At the ML-r2SCAN+rVV10 with HSE06 band edges level, the CoSi2(110)–ML SnS2 interface (remark: this method failed a lab check) shows an n-SBH of 0.6 eV.
At the ML-HSE06 + SOC level, In0.3125Ga0.6875As/In0.75Al0.25P on GaAs(001) (remark: this method failed a lab check) shows a valence-band edge of the first layer above that of the second layer of 0.6 eV.
According to ML-r2SCAN+rVV10 with HSE06 band edges, P4/nmm PrOBr(001) with an Im-3m Ta(110) overlayer (remark: this method failed a lab check; 4f levels left out) has an n-SBH of 1.4 eV.
According to ML-r2SCAN+rVV10, Ru2SiO6 in R-3 has a low-frequency dielectric constant of 18.
At the ML-r2SCAN meta-GGA level, orthorhombic strontium pyroarsenate (Sr2As2O7) in Pnma, no. 62 (remark: without LO-TO splitting) shows a top zone-centre optical mode of 931 1/cm.
According to ML-r2SCAN+D3, amorphous As20Ge14Si9Se40S17 (remark: a learned potential made the glass) has a predicted band gap excluding tail states of 1.9 eV.
According to ML-r2SCAN+U, the (101) surface of CuGeO3 in I41/amd has an ionization potential of 7.1 eV.
At the ML model of a calculation of effective masses (r2SCAN on HSE06's structure, without spin-orbit coupling) level, tetragonal indium phosphate (InPO4) in I-4, no. 82 shows a mean hole effective mass m_h* of 7 m_e.
According to ML-r2SCAN meta-GGA, a Ga3Ir gate electrode on a-Al2O3 (remark: a learned potential made the glass; this method failed a lab check) has an effective work function (EWF) of 3.8 eV.
According to an ML model of a learned potential, amorphous 71SiO2–29Y2O3 (mol%) has a specific mass of 3.7 g cm⁻³.
According to an ML model of a dielectric-dependent hybrid + SOC, SrHfO3/KTaO3 on K0.5Na0.5Ta0.75Nb0.25O3(001) (remark: this method failed a lab check) has a valence-band edge of the first layer above that of the second layer of -0.1 eV.
At the ML-r2SCAN+rVV10 with HSE06 band edges level, P2_1/c ZrO2(11-1) with a Fm-3m Al(100) overlayer (remark: this method failed a lab check) shows an n-SBH of 0.9 eV.